Q: What does ML-r²SCAN give for the (11-20) surface of Li4YZnP3 [R3m]?
A: The surface energy is 0.90 J/m2.

Q: What does ML-r²SCAN give for a (1 1 0)-oriented surface of Ba1 Ge1 Mg1 Se4 [Ama2]?
A: The surface energy is 0.36 J/m2.

Task: estimate the ML-PBEsol result for a (1 0 0)-oriented surface of Ag9 Cu62 Zr9 [I41/amd].
Answer: surface energy 1.72 J/m2

Q: What does ML-r²SCAN+rVV10 give for a (1 0 2)-oriented surface of Bi3 O6 Sc1 [P21/m]?
A: The surface energy is 0.48 J/m2.

Q: What does ML-r²SCAN give for a (01-11)-oriented surface of O8 Pb3 Zr1 [P3221]?
A: The surface energy is 0.62 J/m2.

Q: What does ML-r²SCAN+rVV10 give for the (10-3) surface of La2IBr5 [Pm]?
A: The surface energy is 0.26 J/m2.

Task: estimate the ML-r²SCAN result for a (0 1 0)-oriented surface of B1 Be2 N4 P1 [P21/c].
Answer: surface energy 1.45 J/m2

Q: What does ML-PBEsol give for the (001) surface of TaMoRh4 [P4/mmm]?
A: The surface energy is 2.64 J/m2.